Ra₃YAlO₆ (radium yttrium aluminum oxide) (P3̄) was studied in ML-r2SCAN, where its hole effective mass mh* equals 3.00 mₑ.

Li₂CdSnSe₂S₂ (Fmm2) (calculated at 300 K) was studied in ML-r2SCAN, where its monoisotopic lattice thermal conductivity equals 5.0 W/(m·K).

The Y_Ti defect in SrTiO₃ (strontium titanium oxide) (Pm3̄m) (at the chemical potential limit most favorable to the defect) was studied in ML-r2SCAN with HSE06 band edges (remark: further charges may be stable), where its defect formation energy E^f for a mid-gap Fermi level equals 1.44 eV.

monoclinic NbSb₂(001) on top of tetragonal K₂UO₄(001) was studied in ML-r2SCAN+rVV10 (remark: this method failed a lab check), where its ideal work of separation equals 1.12 J m-2.

O vacancy in CsErZnO3 (Cmcm) was studied in ML-DD-RSH-CAM (remark: further charges may be stable; 4f levels left out), where its (1+/0) level relative to the valence band maximum equals 3.96 eV.

Within ML-r2SCAN+U, the (010) surface plane of LaBiTi₂O₈ (lanthanum bismuth titanium oxide) (Imm2) is found to have an IP of 7.34 eV.

intermetallic LaTiSn₃ (P6₃/mmc) was studied in ML-r2SCAN, where its ΔEf equals -0.59 eV/atom.

Within ML-r2SCAN+U and HSE06, Be₄CdSe₃O₁₄ (P1) is found to have a low-frequency dielectric constant of 6.9.

the CdGaICl₄(311̄) surface (C2/m) was studied in ML-r2SCAN+rVV10, where its γ_surf equals 0.16 J m-2.

a film of Pt₇Cu on In₂AsP(001) was studied in ML-r2SCAN with HSE06 band edges (remark: this method failed a lab check), where its electron injection barrier equals 0.04 eV.

The (5-4-13) surface of ScTaV2O6 (R3) (from the bulk band edges) was studied in ML-HSE06, where its IP equals 4.30 eV.

the In₀.₅Al₀.₅P/GaP heterojunction (substrate: Al₀.₅₆₂₅Ga₀.₄₃₇₅P(110)) was studied in ML-HSE06 + spin-orbit coupling (remark: this method failed a lab check), where its valence band offset Ev(In₀.₅Al₀.₅P) − Ev(GaP) equals -0.04 eV.

The Ni_Ga defect in ScGa₃N₄ (scandium gallium nitride) (Amm2) was studied in an ML model of the study of a defect (r2SCAN, against HSE06's band edges) (remark: further charges may be stable), where its formation energy of the defect with the Fermi level at mid-gap, under growth conditions that favour it equals 2.97 eV.

Within ML-r2SCAN+U and HSE06, Sr₂ScWO₆ (strontium scandium tungsten oxide) (P2₁/c) is found to have a low-frequency dielectric constant of 25.1.

A neutral O vacancy in NaAlOS (Pmc21) (O-rich) was studied in ML-r2SCAN, where its formation energy E_f equals 6.21 eV.

the VN(100)–single-layer HfS₂ interface was studied in ML-r2SCAN+rVV10, where its unrelaxed W_sep equals 0.75 J m-2.

The (010) surface plane of Pb₃Pu₄Zr₃O₂₀ (lead plutonium zirconium oxide) (Pmm2) was studied in ML-r2SCAN, where its γ_surf equals 0.72 J m-2.

Ba₂ZnN (barium zinc nitride) (P1̄) was studied in ML-r2SCAN, where its plasma energy ħω_p (r2SCAN) equals 1.84 eV.

amorphous Si64Ba14Ge12Zn10 oxide was studied in ML-r2SCAN+rVV10 (remark: a learned potential made the glass), where its Young modulus equals 57 GPa.

The (111) surface plane of MnCo₂O₄ (manganese cobalt oxide) (Fd3̄m) (from the bulk band edges) was studied in ML-HSE06, where its IP equals 4.62 eV.

intermetallic La₂₇Cu₅Ag₃₂ (R3) was studied in ML-HSE06, where its predicted VBM–CBM gap equals 0.00 eV.

the Al₀.₄₃₇₅Ga₀.₅₆₂₅P₀.₆₈₇₅Sb₀.₃₁₂₅/Al₀.₆₈₇₅Ga₀.₃₁₂₅As₀.₂₅P₀.₇₅ heterojunction (substrate: GaAs(001)) was studied in ML-HSE06 + spin-orbit coupling (remark: this method failed a lab check), where its valence band offset Ev(Al₀.₄₃₇₅Ga₀.₅₆₂₅P₀.₆₈₇₅Sb₀.₃₁₂₅) − Ev(Al₀.₆₈₇₅Ga₀.₃₁₂₅As₀.₂₅P₀.₇₅) equals 0.62 eV.

Within ML-r2SCAN+rVV10, the Sr(AsF₆)F(001) surface (P1̄) is found to have a γ_surf of 0.25 J m-2.

NaZr₄Se₈ (sodium zirconium selenide) (R3̄m) was studied in ML-r2SCAN+rVV10, where its ΔEf equals -1.57 eV/atom.